Estimated by a model fitted to DFT

P-3m1 BaMg2As2(0001) on F-43m CdTe(111)B | estimated r²SCAN+rVV10 | work of separation 0.8 J/m^2
RuSb$_{2}$(110)/InSb(110) stack | estimated r²SCAN+rVV10 | work of separation 0.7 J/m^2
ZrRu(100)/Hf(0001) stack | estimated r²SCAN+rVV10 | work of separation 5.4 J/m^2
In(101) deposited on W$_{2}$C(111) (ζ-Fe2N type) | estimated r²SCAN+rVV10 (remark: this method has passed no lab check, and failed one on pairs that react) | work of separation 2.3 J/m^2
Fm-3m Pd(110) on Fm-3m Rh2P(100) | estimated r²SCAN+rVV10 | work of separation 3.7 J/m^2
P42/mcm AgTaF6(001) on Fm-3m SnTe(100) | estimated r²SCAN+rVV10 | work of separation 0.5 J/m^2
CuPd(110) deposited on MgWO$_{4}$(−111) (wolframite type) | estimated r²SCAN+rVV10 (remark: this method failed a lab check: a work of adhesion's change between two substrates) | work of separation 0.9 J/m^2
TiAl$_{3}$(112)/LaZn(110) stack | estimated r²SCAN+rVV10 | work of separation 2.3 J/m^2
PtAl(110)/CeO$_{2}$(110) stack | estimated r²SCAN+rVV10 (remark: this method failed a lab check: work of separation) | work of separation 2.3 J/m^2
SrSn(010)/In(001) stack | estimated r²SCAN+rVV10 | work of separation 0.9 J/m^2
ZrS(001)/Fe$_{2}$B(001) stack | estimated r²SCAN+rVV10 | work of separation 2.6 J/m^2
TiSb$_{2}$(110)/LaGaO$_{3}$(110) stack | estimated r²SCAN+rVV10 (remark: this method failed a lab check: work of separation) | work of separation 1.2 J/m^2
CoSi(100)/SrMg(110) stack | estimated r²SCAN+rVV10 | work of separation 2.2 J/m^2
YPd$_{3}$(110)/V$_{3}$S(110) stack | estimated r²SCAN+rVV10 | work of separation 3.1 J/m^2
Cu$_{3}$Al(001)/TeO$_{3}$(0001) stack | estimated r²SCAN+rVV10 (remark: this method failed a lab check: work of separation) | work of separation 4.6 J/m^2
Ca(111)/MoP$_{2}$(010) stack | estimated r²SCAN+rVV10 | work of separation 2.3 J/m^2
WSi$_{2}$(110)/LaB$_{6}$(111) stack | estimated r²SCAN+rVV10 | work of separation 2.4 J/m^2
trigonal GeO$_{2}$(10-11)/AlF$_{3}$(10-14) stack | estimated r²SCAN+rVV10 | work of separation 1.1 J/m^2
NbC(100)/SrMg$_{2}$As$_{2}$(0001) stack | estimated r²SCAN+rVV10 (remark: this method failed a lab check: work of separation) | work of separation 0.9 J/m^2
Fddd Ag2SeO4(001) on Pnma BaCO3(100) | estimated r²SCAN+rVV10 | work of separation 0.7 J/m^2
TbAs(100)/Co$_{2}$MnGa(110) stack | estimated r²SCAN+rVV10 | work of separation 2.1 J/m^2
Fd-3m LaRu2(100) on Pnma SrRuO3(100) | estimated r²SCAN+rVV10 | work of separation 3.2 J/m^2
C2/c SrAl4O7(100) on Pnma BaI2(001) | estimated r²SCAN+rVV10 | work of separation 0.8 J/m^2
BiCuS$_{2}$(001)/CaH$_{2}$(011) stack | estimated r²SCAN+rVV10 | work of separation 1.2 J/m^2